Surrogate-model predictions

Within estimated HSE06, F on the O site next to a Ga_O substitution in cubic Y2O3 (Ia-3) (remark: shallow levels aren't counted) is found to have a +6/+4 charge-state transition energy above the VBM of 1.46 eV.
A Li_i interstitial beside interstitial H in 4H-SiC was studied in estimated HSE06 (remark: shallow levels aren't counted), where its (+2/0) level measured from the valence band maximum equals 1.22 eV.
A complex of P replacing a Mg atom and a Cr_i interstitial in rock-salt MgO was studied in estimated HSE06 (remark: shallow levels aren't counted), where its energy of the +2/+1 transition above the valence band top equals 3.94 eV.
An extra, interstitial H atom beside Se replacing a Si atom in diamond cubic Si (Fd-3m) was studied in ML-predicted HSE06 (remark: shallow levels aren't counted), where its energy of the +1/0 transition above the valence band top equals 1.04 eV.